Estimates for ideal, clean interfaces

Fm-3m LaS(100) on R-3m TlSbTe2(10-14)
functional: ML-estimated r2SCAN+rVV10
remark: this method failed a lab check: work of separation
work of interfacial separation: 1.4 J/m^2

FeSi-type PdGa(110)/cubic InAs(110)
functional: ML-estimated r2SCAN+rVV10
remark: this method failed a lab check: work of separation
work of interfacial separation: 1.5 J/m^2

I4/mmm In(101) on C2/m BaBiO3(10-1)
functional: ML-estimated r2SCAN+rVV10
remark: this method failed a lab check: work of separation
work of interfacial separation: 1.6 J/m^2

body-centered cubic W(111)/tetragonal TaMoN(001)
functional: ML-estimated r2SCAN+rVV10
work of interfacial separation: 2.7 J/m^2

L12 ThRh3(111)/orthorhombic SrCaGe(100)
functional: ML-estimated r2SCAN+rVV10
remark: this method failed a lab check: work of separation
work of interfacial separation: 1.8 J/m^2

orthorhombic Sr2PdO3(001)/tetragonal Ga2Te5(121)
functional: ML-estimated r2SCAN+rVV10
work of interfacial separation: 0.6 J/m^2

Pd(001) bonded to bismite-type Bi2O3(−101)
functional: ML-estimated r2SCAN+rVV10
remark: this method failed a lab check: a work of adhesion's change between two substrates
work of separation (WoS): 1.2 J/m^2

hexagonal PtSb(10-10)/yellow TlI(001)
functional: ML-estimated r2SCAN+rVV10
remark: this method failed a lab check: work of separation
work of interfacial separation: 0.4 J/m^2

tetragonal AcOCl(001)/cubic ZnTe(110)
functional: ML-estimated r2SCAN+rVV10
work of interfacial separation: 0.3 J/m^2

tetragonal Zr5Te4(110)/rhombohedral RbDyO2(0001)
functional: ML-estimated r2SCAN+rVV10
remark: this method failed a lab check: work of separation
work of interfacial separation: 0.2 J/m^2

Ba(110) bonded to thortveitite-type Sc2Si2O7(110)
functional: ML-estimated r2SCAN+rVV10
remark: this method failed a lab check: a work of adhesion's change between two substrates
work of separation (WoS): 0.7 J/m^2

TiAl3-type NbGa3(101)/γ-Ni(111)
functional: ML-estimated r2SCAN+rVV10
work of interfacial separation: 3.6 J/m^2

tetragonal TaAs(101)/hexagonal Ta4AlC3(0001)
functional: ML-estimated r2SCAN+rVV10
work of interfacial separation: 3.8 J/m^2

orthorhombic Cr3C2(101)/orthorhombic Pd7Se4(110)
functional: ML-estimated r2SCAN+rVV10
work of interfacial separation: 3.3 J/m^2

cubic MgAg(111)/4H-CdBr2(0001) [4H polytype]
functional: ML-estimated r2SCAN+rVV10
remark: this method failed a lab check: work of separation
work of interfacial separation: 0.3 J/m^2

orthorhombic Pd3S(001)/cubic SrO(100)
functional: ML-estimated r2SCAN+rVV10
remark: this method failed a lab check: work of separation
work of interfacial separation: 1.4 J/m^2

Ce(001) bonded to zircon-type YVO4(100)
functional: ML-estimated r2SCAN+rVV10
remark: this method failed a lab check: a work of adhesion's change between two substrates
work of separation (WoS): 1.8 J/m^2

cubic TiC(100)/kesterite-type Cu2ZnGeTe4(100)
functional: ML-estimated r2SCAN+rVV10
remark: this method failed a lab check: work of separation
work of interfacial separation: 0.5 J/m^2

cubic antiperovskite Na3OCl(100)/cubic PbSe(110)
functional: ML-estimated r2SCAN+rVV10
work of interfacial separation: 0.7 J/m^2

D03 Fe3Si(111)/hexagonal Ru(0001)
functional: ML-estimated r2SCAN+rVV10
work of interfacial separation: 4.4 J/m^2

face-centered cubic Pb(100)/spinel MgSc2S4(100)
functional: ML-estimated r2SCAN+rVV10
remark: this method failed a lab check: work of separation
work of interfacial separation: 0.5 J/m^2

γ-Mg2GeO4(110)/cubic ZnSe(110)
functional: ML-estimated r2SCAN+rVV10
work of interfacial separation: 1.4 J/m^2

MgCu2-type ScNi2(111)/body-centered cubic Li(111)
functional: ML-estimated r2SCAN+rVV10
work of interfacial separation: 2.4 J/m^2

orthorhombic RuB2(110)/chalcopyrite MgGeP2(110)
functional: ML-estimated r2SCAN+rVV10
remark: this method failed a lab check: work of separation
work of interfacial separation: 2.1 J/m^2